Estimates, from a fitted model

For each compound: ML-estimated highest optical phonon frequency [THz]; ML-estimated tensile modulus [GPa]; ML-estimated incompressibility [GPa]; ML-estimated shear modulus [GPa]; ML-estimated thermal conductivity λ [W/mK]
C6CrCs2KN6: 63.6 22 19 9 1.4
intermetallic GdAl3: 9.73 120 73 48 26
ZnC0.99Si0.01N2 (P6_3/mmc, #194): 67.1 63 69 23 3.7
KAuB2 (potassium gold boride): 37.6 67 46 26 10
Mn2.68Cd0.32TeO6: 21.9 130 140 51 3.2
Ag6HgO13Te3: 22.0 50 90 19 1.2
TiSi0.3Al0.7: 13.3 210 120 80 17
TiFeP (titanium iron phosphide): 13.3 300 180 110 10
Sc3Zn3O (scandium zinc oxide) (Fd-3m, #227): 12.7 150 110 60 6.5
RbNiC2: 58.9 41 31 16 5.6
Ca6Bi2O11 (calcium bismuth oxide): 18.7 140 110 56 3.2
BaCe2N2O2 (R3c): 20.7 120 100 45 2.9
K7Ba2Cr6IO27: 28.9 36 29 14 1.4
Ca3Al2Cd2Si3S14: 17.3 62 50 24 1.0
RuTe1.9Ga0.1: 7.54 150 100 62 4.0
Ba2.8Sr0.2CaNb2O9: 24.5 180 120 74 2.0